Estimated by a model fitted to DFT

With ML-r2SCAN+rVV10, we obtain for MoSi2(110) [I4/mmm]/WO3(001) [P4/nmm] (remark: this method failed a lab check: work of separation) a work of separation of 1.3 J/m². Calculations on SiC(110) [F-43m]/YF3(010) [Pnma] with ML-r2SCAN+rVV10 yield a work of separation of 1.6 J/m². Calculations on LaRu2(111) [Fd-3m]/YPtSb(100) [F-43m] with ML-r2SCAN+rVV10 (remark: this method failed a lab check: work of separation) yield a work of separation of 2.2 J/m². Calculations on Ta2C(0001) [P-3m1]/KPrO2(10-14) [R-3m] with ML-r2SCAN+rVV10 (remark: this method failed a lab check: work of separation) yield a work of separation of 1 J/m². With ML-r2SCAN+rVV10, we obtain for BaAg2(112) [Imma]/TmNiSb(110) [F-43m] (remark: this method failed a lab check: work of separation) a work of separation of 1.6 J/m². With ML-r2SCAN+rVV10, we obtain for P-62m CaAgAs(10-10) on P63mc CdS(0001)B a work of separation of 1.4 J/m². Calculations on Ni3Si(110) [Pm-3m]/SrMg2Bi2(0001) [P-3m1] with ML-r2SCAN+rVV10 (remark: this method failed a lab check: work of separation) yield a work of separation of 2.3 J/m². With ML-r2SCAN+rVV10, we obtain for MgAu(100) [Pm-3m]/TiAl3(001) [I4/mmm] a work of separation of 2.8 J/m². With ML-r2SCAN+rVV10, we obtain for Pd2B(101) [Pnnm]/B6O(01-12) [R-3m] (remark: this method failed a lab check: work of separation) a work of separation of 2.9 J/m². With ML-r2SCAN+rVV10, we obtain for La2BiO2(101) [I4/mmm]/PbS(111) [Fm-3m] (remark: this method failed a lab check: work of separation) a work of separation of 0.9 J/m². With ML-r2SCAN+rVV10, we obtain for Au(111) [Fm-3m]/Ni3P(110) [I-4] a work of separation of 2.2 J/m². Calculations on the La(111)/NbO(110) interface with ML-r2SCAN+rVV10 (remark: this method has passed no lab check, and failed one on pairs that react) yield a work of separation of 3 J/m². Calculations on Bi4Se3(0001) [R-3m]/ZnS(10-10) [P63mc] [4H polytype] with ML-r2SCAN+rVV10 (remark: this method failed a lab check: work of separation) yield a work of separation of 0.3 J/m². With ML-r2SCAN+rVV10, we obtain for RuAl(100) [Pm-3m]/Cu(110) [Fm-3m] a work of separation of 4.1 J/m². Calculations on Fe3Si(111) [Fm-3m]/TaSb2(001) [C2/m] with ML-r2SCAN+rVV10 yield a work of separation of 3.9 J/m². With ML-r2SCAN+rVV10, we obtain for Sm(0001) [P63/mmc]/TmIn3(110) [Pm-3m] a work of separation of 2.3 J/m². Calculations on MoSi2(001) [I4/mmm]/RbCl(100) [Fm-3m] with ML-r2SCAN+rVV10 (remark: this method failed a lab check: work of separation) yield a work of separation of 0.4 J/m². Calculations on the Be(0001)/ZrN(110) interface with ML-r2SCAN+rVV10 (remark: this method has passed no lab check, and failed one on pairs that react) yield a work of separation of 2.7 J/m². Calculations on Pnma Ni2Ge(101) on P63/mmc Tl(10-10) with ML-r2SCAN+rVV10 yield a work of separation of 1.5 J/m². Calculations on Rh(100) [Fm-3m]/SrNb6O16(010) [Amm2] with ML-r2SCAN+rVV10 (remark: this method failed a lab check: work of separation) yield a work of separation of 1.9 J/m². Calculations on I-42d CdSnP2(100) on Fm-3m KH(100) with ML-r2SCAN+rVV10 yield a work of separation of 0.6 J/m². Calculations on Fm-3m LaS(100) on I-42m Cu2CdGeTe4(001) with ML-r2SCAN+rVV10 (remark: this method failed a lab check: work of separation) yield a work of separation of 1.3 J/m². With ML-r2SCAN+rVV10, we obtain for Pm-3m Ti3AlN(100) on Pm-3m NbRh3(100) a work of separation of 4.6 J/m². Calculations on CrB(111) [Cmcm]/RhTe(10-11) [P63/mmc] with ML-r2SCAN+rVV10 yield a work of separation of 2.6 J/m².